compound; space group; system; theory; result
Pd₃Al₂ intermetallic; #62; -; ML-DFT (r2SCAN); lowest bare plasma energy over all polarisations 3.97 eV
Ag2 S2 Se2 Sn1 Sr1; #5; -; ML-r2SCAN+rVV10 and r2SCAN; largest thin-film piezoelectric coefficient e_31,f 0.48 C m⁻²
sodium calcium protactinium oxide Na₃Ca₂PaO₆; #36; -; ML-r2SCAN with spin–orbit coupling; r2SCAN band gap with spin-orbit coupling 3.59 eV
iron tungsten oxide Fe₂W₂O₉; #167; -; ML-r2SCAN+U; vibrational free energy F_vib at T = 200 K 60.1 meV/atom
O3 Ru1 Sb1; #14; -; ML-hybrid DFT (HSE06); real part of the refractive index 2.94
In0.1875Ga0.8125Sb/In0.125Ga0.875As on ZnTe(001); -; -; ML-HSE06 with spin–orbit coupling; predicted E_g(In₀.₁₈₇₅Ga₀.₈₁₂₅Sb) 0.435 eV
pseudo-hollandite TlCr₅Se₈; -; at 300 kelvin; ML-DFT (r2SCAN); lattice thermal conductivity along the c axis 0.85 W/m-K
LaV₂Sn₂ intermetallic; #127; -; ML-DFT (r2SCAN); DOS(E_F) 0.435 per eV per atom
AlGaAs (12.5% Al)/Hg₀.₁₂₅Cd₀.₃₁₂₅Mg₀.₅₆₂₅S, coherently strained to (110)-oriented GaAs; -; -; ML-HSE06 with spin–orbit coupling; predicted E_g(Hg₀.₁₂₅Cd₀.₃₁₂₅Mg₀.₅₆₂₅S) 2.86 eV
Ni3 Po2 S2; #166; -; ML-DFT (r2SCAN); ρλ figure of merit along the worst transport axis 31.8 ×10⁻¹⁶ Ω m²
SrAl4Se7; Pmn21; -; ML-r2SCAN with spin–orbit coupling; spin splitting of the valence band 2.05 meV
In5 Li3 S7 Se12 Y9; #139; -; ML-DFT (r2SCAN); solar absorptance of an opaque sample 71.3 %